Estimated by a model fitted to DFT

Task: estimate the ML-r²SCAN+rVV10 result for Pm-3m PrCd(100) on Pm-3m PbTiO3(110) (remark: this method failed a lab check: work of separation).
Answer: ideal work of separation (W<sub>sep</sub>) 2.85 J m-2

Q: What does ML-r²SCAN+rVV10 give for Im-3m V(110) on P-3m1 Ta2C(0001)?
A: The ideal work of separation (W<sub>sep</sub>) is 5.6 J m-2.

Q: What does ML-r²SCAN+rVV10 give for Pb(001) on LaScO3(100) (orthorhombic perovskite structure) (remark: this method failed a lab check: a work of adhesion's change between two substrates)?
A: The separation work is 0.57 J m-2.

Q: What does ML-r²SCAN+rVV10 give for the CdF<sub>2</sub> (111)/BP (111)B interface?
A: The ideal work of separation (W<sub>sep</sub>) is 0.85 J m-2.

Q: What does ML-r²SCAN+rVV10 give for the Ag (110)/YB<sub>2</sub> (10-11) interface?
A: The ideal work of separation (W<sub>sep</sub>) is 2.05 J m-2.

Task: estimate the ML-r²SCAN+rVV10 result for Pn-3m Cu2O(111) on Immm CsS(010).
Answer: ideal work of separation (W<sub>sep</sub>) 0.86 J m-2

Task: estimate the ML-r²SCAN+rVV10 result for the WSe<sub>2</sub> (0001)/tetragonal BaTiO<sub>3</sub> (110) interface.
Answer: ideal work of separation (W<sub>sep</sub>) 0.32 J m-2

Task: estimate the ML-r²SCAN+rVV10 result for P6/mmm NbB2(0001) on I4mm BaSrTi2O6(110) [perovskite (100)] (remark: this method failed a lab check: work of separation).
Answer: ideal work of separation (W<sub>sep</sub>) 2.93 J m-2

Task: estimate the ML-r²SCAN+rVV10 result for the LaTe (100)/BiOBr (001) interface (remark: this method failed a lab check: work of separation).
Answer: ideal work of separation (W<sub>sep</sub>) 0.46 J m-2

Q: What does ML-r²SCAN+rVV10 give for the LiPd (10-11)/FeCo (110) interface?
A: The ideal work of separation (W<sub>sep</sub>) is 2.79 J m-2.

Q: What does ML-r²SCAN+rVV10 give for Mo-terminated CuAl2-type Mo<sub>2</sub>B (001) covered by CuZn (110) (remark: this method has passed no lab check, and failed one on pairs that react)?
A: The separation work is 3.71 J m-2.

Task: estimate the ML-r²SCAN+rVV10 result for Pm-3m FeNi3(110) on P21/c MoO2(10-1).
Answer: ideal work of separation (W<sub>sep</sub>) 2.45 J m-2

Task: estimate the ML-r²SCAN+rVV10 result for the Ni<sub>3</sub>N (0001)/Co<sub>2</sub>FeAl (111) interface.
Answer: ideal work of separation (W<sub>sep</sub>) 4.13 J m-2

Task: estimate the ML-r²SCAN+rVV10 result for Fm-3m LaTe(100) on P63/mmc Ti3Al(10-10).
Answer: ideal work of separation (W<sub>sep</sub>) 2.16 J m-2

Task: estimate the ML-r²SCAN+rVV10 result for the CoAl (100)/hexagonal Co (10-11) interface.
Answer: ideal work of separation (W<sub>sep</sub>) 4.68 J m-2

Q: What does ML-r²SCAN+rVV10 give for the WSi<sub>2</sub> (101)/TiTe<sub>2</sub> (0001) interface?
A: The ideal work of separation (W<sub>sep</sub>) is 0.6 J m-2.

Task: estimate the ML-r²SCAN+rVV10 result for the TiGe<sub>2</sub> (001)/tetragonal GeO<sub>2</sub> (101) interface (remark: this method failed a lab check: work of separation).
Answer: ideal work of separation (W<sub>sep</sub>) 2.15 J m-2

Q: What does ML-r²SCAN+rVV10 give for the HfTe<sub>3</sub> (001)/AgIn<sub>5</sub>Se<sub>8</sub> (001) interface (remark: this method failed a lab check: work of separation)?
A: The ideal work of separation (W<sub>sep</sub>) is 0.29 J m-2.

Task: estimate the ML-r²SCAN+rVV10 result for the NiSb<sub>2</sub> (101)/SrMg<sub>2</sub>Sb<sub>2</sub> (10-11) interface (remark: this method failed a lab check: work of separation).
Answer: ideal work of separation (W<sub>sep</sub>) 0.67 J m-2

Q: What does ML-r²SCAN+rVV10 give for the Ni<sub>3</sub>Si (111)/NiMnSb (111) interface?
A: The ideal work of separation (W<sub>sep</sub>) is 3.56 J m-2.

Task: estimate the ML-r²SCAN+rVV10 result for the ScPd<sub>3</sub> (111)/LaRh (001) interface.
Answer: ideal work of separation (W<sub>sep</sub>) 2.61 J m-2

Task: estimate the ML-r²SCAN+rVV10 result for the Nb<sub>2</sub>GaC (0001)/monoclinic MoO<sub>2</sub> (10-1) interface.
Answer: ideal work of separation (W<sub>sep</sub>) 3.64 J m-2

Q: What does ML-r²SCAN+rVV10 give for the Nb<sub>5</sub>Te<sub>4</sub> (110)/SnS<sub>2</sub> (0001) interface (remark: this method failed a lab check: work of separation)?
A: The ideal work of separation (W<sub>sep</sub>) is 0.37 J m-2.

Q: What does ML-r²SCAN+rVV10 give for the NbPd<sub>3</sub> (112)/Rh (100) interface?
A: The ideal work of separation (W<sub>sep</sub>) is 4.63 J m-2.